# A fitted model's guesses for possibly hypothetical materials

Q: What does ML-r²SCAN give for ZrZn on a diamond(111) substrate?
A: The interface energy is 2.6 J/m².

Q: What does ML-r²SCAN give for NbGa₃ on a ZnO(0001) substrate?
A: The interface energy is -0.2 J/m².